Crystal, Symmetry, Functional, Remark, Result
trigonal Ca9Co3O16Zr2, "P3m1, no. 156", ML-r2SCANh, -, ε(0) 17.9
Ti3Cr3N, Fd-3m, ML-r²SCAN, without LO-TO splitting, highest Γ-point phonon frequency 618 cm-1
Bi0.46Ga0.4Ba0.14O1.43 glass, -, ML-r2SCAN+rVV10, a learned potential made the glass, mass density (ρ) 6.71 g/cm³
"Si1−xGex (x = 0.625)/ZnSe1−xTex (x = 0.125), pseudomorphic on GaAs(001)", -, ML-HSE06 + spin-orbit coupling, this method failed a lab check, hole barrier from the first layer into the second layer 0.98 eV